At the ML-r2SCAN+rVV10 with HSE06 band edges level, a monoclinic MoO2(10-1)/cubic CrN(100) Schottky contact (remark: this method failed a lab check) shows an electron barrier height of 0.74 eV. At the ML-r2SCAN+rVV10 level, WSi2(101) (molybdenum disilicide structure) with a Bi(0001) overlayer (remark: this method failed a lab check) shows a work of separation W_sep of 0.96 J/m². At the ML-r²SCAN level, BiCuTa2O8 (space group P1) shows an optical permittivity ε_opt of 7.80. At the ML-r2SCAN+rVV10 level, the (001) surface of GdI2Cl (space group C2/m) shows a surface formation energy of 0.07 J/m².